A machine-learned model estimated all of the following values to approximate the stated functional; they are not calculations or measurements. Some random noise has been added.

We report the estimated HSE sequential binding energy (energy with which the preformed neutral cluster holds one further neutral interstitial) for the defect in Ge made by adding the Cr_i defect to a monovacancy with four In substituted in its first shell as about 1.4 eV.
System: a single chlorine interstitial at the buried interface of ScGe-covered Si(110) (remark: an idealized interface); functional: estimated r²SCAN; best-site segregation energy (interface minus semiconductor interior): about -3.19 eV.
For the In(101)-on-HfO₂(101) (tetragonal zirconia structure) interface carrying 1.08 ML of fluorine (remark: this method failed a lab check: a work of adhesion's change between two substrates), the estimated r2SCAN+rVV10 film-substrate work of separation (including relaxation, with the impurity remaining on the surface where it is more stable) is 1.2 J m-2.
Entry for CuAu(101) on Ni₂Si(210) (Co2Si type) with 1/2 ML of chlorine trapped beneath the film (remark: not checked against measurements): estimated r²SCAN film-substrate work of separation (including relaxation, with the impurity remaining on the surface where it is more stable) = about 0.1 J m-2.
Here the relaxed work of adhesion for AlF₃(011̄2) (rhombohedral trifluoride type) covered first with titanium at a dose of 5.2e14 cm^-2 and then with Pb(111) (remark: not checked against measurements) is given by estimated r²SCAN as 0.0 J m-2.
What does estimated HSE give for the Eb (neutral pair from neutral constituents, > 0 is attractive) of the Bi_Ge–Mo_i center in diamond-cubic Ge? about -0.26 eV.
Based on estimated r2SCAN+rVV10, the relaxed separation work (lower of the values for leaving the impurity on the film or on the substrate) for Cu(111) deposited over 5.6e14 atoms/cm² of fluorine on NaTaO₃(010) (orthorhombic perovskite type) (remark: this method failed a lab check: a work of adhesion's change between two substrates) is estimated at 1.0 J m-2.
In the estimated HSE description of the P_Ge–Cl_i pair in diamond-cubic Ge, the pair binding energy (neutral defects, > 0 is attractive) is 0.6 eV.
Turning to a film of Tl(0001) on ZrC(001) (rock salt type) with nitrogen impurities at 1.3e15 cm⁻² at the interface (remark: not checked against measurements), the estimated r²SCAN relaxed separation energy per unit area amounts to about 0.5 J m-2.
For reference, the estimated r2SCAN+rVV10 interfacial work of separation for In(101) on N-ended TaN(0001) (tungsten carbide structure) with 7.5 atoms of chromium per square nanometre between them (remark: this method has passed no lab check, and failed one on pairs that react) is about 2.5 J m-2.
For reference, the estimated HSE association energy for neutral defects (positive means attraction) for a sulfur–tellurium defect pair (S_i–Te_O) in alpha-quartz silicon dioxide is 0.6 eV.
The work of separation after relaxation for an interface holding sulfur at 0.16 monolayer coverage between Pd(111) and ZrO₂(1̄11) (baddeleyite structure) (remark: not checked against measurements), according to estimated r²SCAN, is about 0.6 J m-2.
Q: What is the estimated HSE association energy (neutral pair from neutral constituents, positive means attraction) for a Be–Be defect pair (Be_Si–Be_Si) in zinc-blende SiGe (ordered alloy)? A: 0.4 eV.
The predicted dopant segregation energy (best interface site relative to the semiconductor interior, negative if the interface is preferred) for indium occupying one Si site sitting between the W (bcc) film and the Si(111) surface (remark: an idealized interface), using estimated r²SCAN, is -0.6 eV.
